Learned estimates of DFT results for materials that may not exist (not first-principles results)

ML-r²SCAN with HSE06 band edges gives the PdCu–SiGe(110) interface (remark: this method failed a lab check) an electron barrier of 0.72 eV. ML-HSE06 + SOC predicts that the AlAs1−xSbx (x = 0.625)–GaSb heterointerface (substrate: InP(001)) (remark: this method failed a lab check) has a hole barrier from the first layer into the second of -0.78 eV. an ML model of a dielectric-dependent hybrid + SOC predicts that the β-Al1.25In0.25Ga0.5O3–β-(AlxGa1−x)2O3 (x = 0.625) heterointerface (substrate: β-Al0.5Ga1.5O3(010)) (remark: this method failed a lab check) has a hole barrier from the first layer into the second of -0.08 eV. ML-r²SCAN+rVV10 predicts that MnNa2Te2 (space group Ibam) has a mean electron mass of 2.18 electron masses. ML-DFT (r2SCAN) predicts that TaNi2Si (space group Pnma) has a plasma frequency of 2.37 eV. ML-r²SCAN and r²SCAN+rVV10 predicts that Cs6SrI8 (space group R-3) has an electronic permittivity of 2.89. ML-DFT (r2SCAN) predicts that Cs2WSe2S2 (space group Pnma) has a predicted band gap of 2.04 eV. ML-DFT (r2SCAN) gives Mn2TiSc2Y2O7 (space group P2/m) a bulk modulus of 153 GPa. ML-r²SCAN+rVV10 with HSE06 band edges gives Sb on Sn's site in CaSn2F6 (space group P-1) (remark: further charges may be stable) a transition level above valence band (+1/0) of 3.01 eV. ML-DFT (r2SCAN) gives RuTa2Si2 (space group C2/m) a shear modulus of 108 GPa. ML-r²SCAN+U and HSE06 predicts that BaYNiCoO5 (space group P4mm) has a static permittivity of 19.5. ML-DFT (r2SCAN) predicts that CuZrSiAs (space group Amm2) has a resistivity at 300 K of 23.2 μΩ cm.